Approximate values: calculated results with some random noise added.

Question: For diffusion of molybdenum-site gold via molybdenum vacancies in Mo (Im-3m, bcc), what is the solute-vacancy binding energy (positive when binding is favorable) in approximate r2SCAN? Answer: 0.7 eV.
Using approximate HSE06, we find that the maximum saddle-point energy of jumps in which the solute moves for diffusion of hafnium-site titanium via hafnium vacancies in HfO2 (Pca21, polar orthorhombic, charge state -4) is 2.64 eV.
As for diffusion of zinc-site silicon via zinc vacancies in ZnS (F-43m, zinc-blende, charge state 0), the maximum saddle-point energy of jumps in which the solute moves with approximate HSE06 comes out at about 2.23 eV.
Approximate r2SCAN | Ga- or In-site Sn at the In0.25Ga0.75As-on-GaAs(001) interface (sheet concentration of 1.56×10¹⁴ atoms/cm²) | energy of segregation to the interface from within GaAs | 0.0 eV
The entry for Pd migration by the vacancy mechanism in Ag (Fm-3m, fcc, on Ag's site, paired with a vacancy of Ag) records the approximate r2SCAN activation energy for diffusion as about 2.0 eV.
For N_{O}-Y_{Zr} in zircon (ZrSiO4), the lowest calculated energy vs. the NN pair (charge -2, separation 4.25 Å) expected from approximate r2SCAN is about -0.7 eV.
At the approximate HSE06 + SOC level, the conduction-band offset (In0.25Ga0.75As minus InAs0.875P0.125) for InAs0.875P0.125/In0.25Ga0.75As on InP(001) is 0.2 eV.
Q: What is the approximate HSE06 metastable (4+/3+) thermodynamic transition level below the conduction band edge for Hf_{Ga}-S_{O} in monoclinic Ga2O3? A: 3.56 eV.
For reference, the approximate HSE06 (-/2-) thermodynamic transition level above the valence band edge for Ca_{Ga}-Ca_{Ga} in wurtzite GaN is about 1.20 eV.
For Si0.75Ge0.25 on (001) Si with Bi substitution for either Ge or Si at the interface (sheet concentration of 1.69×10¹⁴ atoms/cm²) (remark: the alloy is an ordered stand-in), the approximate r2SCAN ΔE (substituting for Ge in Si0.75Ge0.25 atomic layer 2, relative to the main interface site) is about 0.1 eV.
Density functional theory with approximate PBE0 puts the (0/-) thermodynamic transition level above the valence band edge for Be_{Ga}-Li_{Ga} in beta-Ga2O3 (C2/m) at about 1.47 eV.
The table lists the approximate HSE06 (+/0) thermodynamic transition level below the conduction band edge for Be_{B}-Be_{B} in hexagonal BN as 5.42 eV.
Entry for B_{Si}-Va_{O} in zircon-type HfSiO4: approximate HSE06 metastable (2-/3-) thermodynamic transition level above the valence band edge = 6.7 eV.
Note on Al_{La}-O_{i} in hexagonal La2O3 (P-3m1) (remark: the host may rearrange around Al_La–O_i(+2)): (2+/+) thermodynamic transition level above the valence band edge with approximate HSE06 is 1.02 eV.
Note that the approximate HSE06 + SOC conduction-band offset (ZnSe minus ZnS0.625Se0.125Te0.25) for the junction between ZnS0.625Se0.125Te0.25 and ZnSe (substrate: GaAs(001)) is about -0.06 eV.
Question: For Ga- or In-site Ge at the In0.25Ga0.75As-on-GaAs(001) interface (sheet concentration of 1.56×10¹⁴ atoms/cm²), what is the partition energy E_part (in In0.25Ga0.75As − in GaAs) in approximate r2SCAN? Answer: about -0.17 eV.
The (+/-) thermodynamic transition level above the valence band edge obtained with approximate r2SCAN for Si on Ga's site next to a vacancy of In in InGaZnO4 (P2/m, an ordered alloy) (remark: Si_Ga–v_In(+1) can rearrange into a lower defect; the host may rearrange around Si_Ga–v_In(+1); Si_Ga–v_In can rearrange into a lower defect) is about 0.49 eV.
For reference, the approximate r2SCAN with HSE06 band edges p-type SBH for HfAl3 on GaN (000-1) (remark: this method failed its lab check) is about 2.58 eV.
